Surrogate-model predictions

[ML-r²SCAN+rVV10] film of cubic Mo₃Si(110) on face-centered cubic Ag(110): work of separation = 3.3 J/m²
[ML-r²SCAN+rVV10] film of tetragonal TiSb₂(101) on cubic YNiBi(110) (remark: this method failed a lab check: work of separation): work of separation = 1.81 J/m²
[ML-r²SCAN+rVV10] Rh(001)/Ti-terminated Ti₂AlC(0001) (211 MAX structure) interface (remark: this method has passed no lab check, and failed one on pairs that react): work of separation = 6.51 J/m²
[ML-r²SCAN+rVV10] film of C15 LuIr₂(100) on orthorhombic Cu₂GeTe₃(101): work of separation = 2.87 J/m²
[ML-r²SCAN+rVV10] film of β-Mo₂N(001) on monoclinic CuAl(11-2): work of separation = 2.75 J/m²
[ML-r²SCAN+rVV10] film of fcc Rh(111) on trigonal SrSb₂O₆(11-20) (remark: this method failed a lab check: work of separation): work of separation = 2.08 J/m²
[ML-r²SCAN+rVV10] film of orthorhombic NiGe(101) on orthorhombic Ca₂SiO₄(100) (remark: this method failed a lab check: work of separation): work of separation = 0.76 J/m²
[ML-r²SCAN+rVV10] film of rhombohedral LiRhO₂(10-14) on cubic InP(110): work of separation = 1.46 J/m²
[ML-r²SCAN+rVV10] Pbam Y4C5(100) on P63/mmc GaS(0001) (remark: this method failed a lab check: work of separation): work of separation = 0.86 J/m²
[ML-r²SCAN+rVV10] film of tetragonal Nb₃B₂(100) on cubic PtAl(111): work of separation = 4.55 J/m²
[ML-r²SCAN+rVV10] Pm-3m ScRh3(100) on R-3m NaInS2(10-14) (remark: this method failed a lab check: work of separation): work of separation = 2.28 J/m²
[ML-r²SCAN+rVV10] film of tetragonal BaTe₃(001) on stannite Ag₂ZnSnS₄(001): work of separation = 0.4 J/m²
[ML-r²SCAN+rVV10] Pm-3m Pd3Sn(111) on Pnna BiNbO4(010) (remark: this method failed a lab check: work of separation): work of separation = 0.78 J/m²
[ML-r²SCAN+rVV10] film of hexagonal Pd₂Si(0001) on cubic K₂SiF₆(111) (remark: this method failed a lab check: work of separation): work of separation = 0.3 J/m²
[ML-r²SCAN+rVV10] film of rhombohedral Al₂O₃(11-23) on perovskite CaSnO₃(010): work of separation = 1.84 J/m²
[ML-r²SCAN+rVV10] film of tetragonal PtS(101) on ferroelectric orthorhombic ZrO₂(100): work of separation = 1.04 J/m²